Surrogate-model predictions

At the ML-estimated HSE06 level, the first-neighbour pair formed by the N interstitial and Te substituting for C in 4H-SiC (P63mc) (remark: shallow levels aren't counted) shows a E(+1/-1) − E_VBM of 2.81 eV.

At the ML-predicted HSE06 level, the K_Al-La_Al pair in α-Al2O3 shows a stabilization energy of the pair in K_Al(-1) + La_Al(0) → K_Al–La_Al(-1) of 0.71 eV.

According to surrogate HSE06, Sn on the Hf sublattice with B on the Hf sublattice as its nearest neighbour in monoclinic HfO2 (P21/c) has a binding energy for B_Hf(-1) + Sn_Hf(0) → B_Hf–Sn_Hf(-1) of 0.27 eV.